{"formula": "SnTi3O8", "sg": "Pmma", "xc": "ML-r2SCAN+U and HSE06", "reflectivity below the band gap": 0.159}
{"formula": "TcF4", "sg": "I4/mmm", "xc": "ML-r2SCAN and r2SCAN+rVV10", "reflectivity below the band gap": 0.079}
{"formula": "Ca9Hf2Zr4Ti3N18", "sg": "Cm", "xc": "ML-r2SCAN meta-GGA", "reflectivity below the band gap": 0.241}
{"formula": "GaScS3", "sg": "Cmc2_1", "xc": "ML-HSE06 hybrid DFT", "reflectivity below the band gap": 0.162}
{"formula": "Sc3LaS6", "sg": "P2_1/m", "xc": "ML-HSE06 hybrid DFT", "reflectivity below the band gap": 0.200}
{"formula": "MnNa2Br4", "sg": "Pbam", "xc": "ML-HSE06 hybrid DFT", "reflectivity below the band gap": 0.078}
{"formula": "Li2SrO2", "sg": "Pnma", "xc": "ML-r2SCAN meta-GGA", "reflectivity below the band gap": 0.082}
{"formula": "K3Ho2Br9", "sg": "R-3c", "xc": "ML-HSE06 hybrid DFT", "reflectivity below the band gap": 0.070}
{"formula": "Cs2Tm6N2Te7", "sg": "C2/m", "xc": "ML-r2SCAN+rVV10 and PBEsol", "reflectivity below the band gap": 0.215}
{"formula": "ZrCr2NiO6", "sg": "R3", "xc": "ML-HSE06 hybrid DFT", "reflectivity below the band gap": 0.142}
{"formula": "Mg3GaScO6", "sg": "R3m", "xc": "ML-r2SCAN meta-GGA", "reflectivity below the band gap": 0.085}
{"formula": "Rb3Ba2SmAs6S16", "sg": "P1", "xc": "ML-r2SCAN and r2SCAN+rVV10", "reflectivity below the band gap": 0.151}
{"formula": "calcium pyroniobate", "sg": "P-31m", "xc": "ML-r2SCAN meta-GGA", "reflectivity below the band gap": 0.087}
{"formula": "VLiRb2O4", "sg": "Cmc2_1", "xc": "ML-HSE06 hybrid DFT", "reflectivity below the band gap": 0.0573}
{"formula": "ReBaO3", "sg": "R-3m", "xc": "ML-PBEsol+U", "reflectivity below the band gap": 0.234}
{"formula": "Mg2Ba2As2O", "sg": "C2/m", "xc": "ML-r2SCAN meta-GGA", "reflectivity below the band gap": 0.198}
{"formula": "BiBa2O3Cl", "sg": "P4/nmm", "xc": "ML-r2SCAN meta-GGA", "reflectivity below the band gap": 0.125}
{"formula": "K2In2B2As4O16(OH)2", "sg": "P-1", "xc": "ML-HSE06 hybrid DFT", "reflectivity below the band gap": 0.0585}
{"formula": "BaGeSe3", "sg": "C2/c", "xc": "ML-HSE06 hybrid DFT", "reflectivity below the band gap": 0.167}
{"formula": "SnBr2", "sg": "C2/m", "xc": "ML-HSE06 hybrid DFT", "reflectivity below the band gap": 0.157}
{"formula": "LiNiIO6", "sg": "P312", "xc": "ML-HSE06 hybrid DFT", "reflectivity below the band gap": 0.140}
{"formula": "TiW3(PO4)6", "sg": "P1", "xc": "ML-r2SCAN meta-GGA", "reflectivity below the band gap": 0.097}
{"formula": "Cs2Y6N2O7", "sg": "C2/m", "xc": "ML-HSE06 hybrid DFT", "reflectivity below the band gap": 0.115}
{"formula": "NiBa2F6", "sg": "Fm-3m", "xc": "ML-r2SCAN+U", "reflectivity below the band gap": 0.0502}
{"formula": "Co10Fe15Li5S16O24", "sg": "R3m", "xc": "ML-HSE06 hybrid DFT", "reflectivity below the band gap": 0.221}
{"formula": "MnMg4Se5", "sg": "Cm", "xc": "ML-r2SCAN and PBEsol+U", "reflectivity below the band gap": 0.140}
{"formula": "AlCoH12C10O14", "sg": "Ima2", "xc": "ML-r2SCAN and r2SCAN+rVV10", "reflectivity below the band gap": 0.0618}
{"formula": "AgZn6ScTe6S2", "sg": "P2_1/c", "xc": "ML-HSE06 hybrid DFT", "reflectivity below the band gap": 0.205}
{"formula": "Ca2ScInS5", "sg": "P21/c", "xc": "ML-r2SCAN and r2SCAN+rVV10", "reflectivity below the band gap": 0.179}
{"formula": "BaLaCuSe3", "sg": "Cmcm", "xc": "ML-r2SCAN and r2SCAN+rVV10", "reflectivity below the band gap": 0.193}
{"formula": "Ga2GdSCl2F", "sg": "Pmmn", "xc": "ML-HSE06 hybrid DFT", "reflectivity below the band gap": 0.143}
{"formula": "SiO5S", "sg": "C2/c", "xc": "ML-HSE06 hybrid DFT", "reflectivity below the band gap": 0.0558}